Surrogate-model predictions

Formula; Method; Remark; Ideal work of separation [J/m2]
film of cubic LaSb(100) on NaCl-type GdSb(100); ML-predicted r2SCAN+rVV10; -; 1.34
P6/mmm YCu5(10-10) on Pnma Sr2Ge(001); ML-predicted r2SCAN+rVV10; this method failed a lab check: work of separation; 1.64
film of inverse perovskite Ti3AlN(110) on hexagonal Hf2S(10-10); ML-predicted r2SCAN+rVV10; -; 3
film of L12-ordered CuAu3(100) on TaN(11-20) [P-6m2]; ML-predicted r2SCAN+rVV10; -; 3.19
Pb(001) deposited on calcite-structured CaCO3(10−14); ML-predicted r2SCAN+rVV10; this method failed a lab check: a work of adhesion's change between two substrates; 0.33
Im-3m W(110) on P-43m Cu3NbS4(110); ML-predicted r2SCAN+rVV10; this method failed a lab check: work of separation; 1.96
film of hexagonal Ta2GaC(0001) on cubic K2Se(111); ML-predicted r2SCAN+rVV10; this method failed a lab check: work of separation; 0.51
film of rhombohedral KNdS2(10-11) on cubic NaCl(100); ML-predicted r2SCAN+rVV10; -; 0.27
film of tetragonal Nb5Se4(100) on rhombohedral Sr2NBr(0001); ML-predicted r2SCAN+rVV10; this method failed a lab check: work of separation; 0.63
Pm-3n Nb3Te(110) on P21/m PbTi3O7(100); ML-predicted r2SCAN+rVV10; this method failed a lab check: work of separation; 2.3
I4/m Ta4N5(100) on P63/mmc SrIn2P2(0001); ML-predicted r2SCAN+rVV10; this method failed a lab check: work of separation; 2.25
film of monoclinic PbTi3O7(001) on chalcopyrite-type CuPN2(110); ML-predicted r2SCAN+rVV10; -; 1.44